# Approximate values from a learned model for possibly hypothetical materials (not calculations)

With ML-r2SCAN+rVV10, we obtain for glassy Sn0.59In0.28Ga0.13O1.795 (remark: a learned potential made the glass) a formation energy per atom (E_form) of -1.78 eV per atom.

Calculations on amorphous Bi44Ag33Ta19Pb4 oxide with ML-r2SCAN+rVV10 (remark: a learned potential made the glass) yield a formation energy per atom (E_form) of -1.62 eV per atom.

Calculations on glassy Zr0.34Ta0.33Sc0.21Y0.12O2 with ML-r2SCAN+rVV10 (remark: a learned potential made the glass) yield a formation energy per atom (E_form) of -3.51 eV per atom.

With ML-r2SCAN+rVV10, we obtain for amorphous Ti60La18Si18Hf4 oxide (remark: a learned potential made the glass) a formation energy per atom (E_form) of -3.38 eV per atom.

Calculations on glassy In44Sb14Se42 with ML-r2SCAN+rVV10 (remark: a learned potential made the glass) yield a formation energy per atom (E_form) of -0.38 eV per atom.

Calculations on glassy Sb6Se43Te51 with ML-r2SCAN+rVV10 (remark: a learned potential made the glass) yield a formation energy per atom (E_form) of 0.07 eV per atom.

With ML-r2SCAN+rVV10, we obtain for glassy Ga0.77Zn0.23O1.385 (remark: a learned potential made the glass) a formation energy per atom (E_form) of -1.92 eV per atom.

With ML-DFT-r2SCAN, we obtain for melt-quenched amorphous B9Co64Mo3Zr24 (remark: a learned potential made the glass) a formation energy per atom (E_form) of -0.07 eV per atom.

Calculations on glassy Si0.71Al0.24Y0.05OxNy (N/(N+O) = 0.62) with ML-r2SCAN+rVV10 (remark: a learned potential made the glass) yield a formation energy per atom (E_form) of -1.83 eV per atom.

Calculations on glassy B20C67P13 with ML-DFT-r2SCAN (remark: a learned potential made the glass) yield a formation energy per atom (E_form) of 0.19 eV per atom.

Calculations on glassy Si0.45C0.23H0.21N0.11 (density 2.508 g/cm³) with ML-r2SCAN+rVV10 (remark: a learned potential made the glass) yield a formation energy per atom (E_form) of -0.10 eV per atom.

With ML-r2SCAN+rVV10, we obtain for amorphous Si65B24Y11 oxynitride with 22% N (remark: a learned potential made the glass) a formation energy per atom (E_form) of -2.49 eV per atom.

With ML-r2SCAN+rVV10, we obtain for glassy Al0.5Hf0.38Y0.12O1.69 (remark: a learned potential made the glass) a formation energy per atom (E_form) of -3.52 eV per atom.

Calculations on glassy As34Ge16Te50 with ML-r2SCAN+rVV10 (remark: a learned potential made the glass) yield a formation energy per atom (E_form) of 0.09 eV per atom.

Calculations on amorphous Zr61N34Si5 oxide with ML-r2SCAN+rVV10 (remark: a learned potential made the glass) yield a formation energy per atom (E_form) of -2.98 eV per atom.

Calculations on glassy Si0.14C0.73N0.13 (density 2.851 g/cm³) with ML-r2SCAN+rVV10 (remark: a learned potential made the glass) yield a formation energy per atom (E_form) of 0.30 eV per atom.

Calculations on glassy Te0.31Ti0.25Bi0.22La0.22O1.78 with ML-r2SCAN+rVV10 (remark: a learned potential made the glass) yield a formation energy per atom (E_form) of -2.32 eV per atom.

With ML-r2SCAN+rVV10, we obtain for amorphous Ge30Te63Se7 (remark: a learned potential made the glass) a formation energy per atom (E_form) of 0.04 eV per atom.

With ML-r2SCAN+rVV10, we obtain for glassy Hf0.6Si0.23Zn0.17O1.83 (remark: a learned potential made the glass) a formation energy per atom (E_form) of -3.27 eV per atom.

Calculations on amorphous B59Al34Mo7 oxide with ML-r2SCAN+rVV10 (remark: a learned potential made the glass) yield a formation energy per atom (E_form) of -2.72 eV per atom.

Calculations on amorphous Ti62Ta28Lu10 oxide with ML-r2SCAN+rVV10 (remark: a learned potential made the glass) yield a formation energy per atom (E_form) of -3.27 eV per atom.

With ML-r2SCAN+rVV10, we obtain for amorphous Sn47Ge16Te37 (remark: a learned potential made the glass) a formation energy per atom (E_form) of 0.03 eV per atom.

Calculations on glassy S22Se49Ta29 with ML-r2SCAN+rVV10 (remark: a learned potential made the glass) yield a formation energy per atom (E_form) of -0.85 eV per atom.

Calculations on amorphous Si45As16Se39 with ML-r2SCAN+rVV10 (remark: a learned potential made the glass) yield a formation energy per atom (E_form) of -0.17 eV per atom.